| formula | theory | remark | estimated Tauc gap [eV] |
|---|---|---|---|
| amorphous In78Fe12W10 oxide | ML-r2SCAN with HSE06's shift | a learned potential made the glass; this method failed a lab check | 2.9 |
| melt-quenched amorphous Hf0.77Y0.23O0.904N0.654 | ML-r2SCAN with HSE06's shift | a learned potential made the glass; this method failed a lab check | 3.4 |